# Machine-learning estimates for real and hypothetical materials

Crystal  Symmetry  Functional  Remark  Highest phonon wavenumber at q = 0 (without LO–TO splitting) [cm-1]
Sc2Te2S  Ibca  ML-r2SCAN+rVV10  without LO-TO splitting  318
AgInSnSe4  P-1, No. 2  ML-r2SCAN+rVV10  without LO-TO splitting  240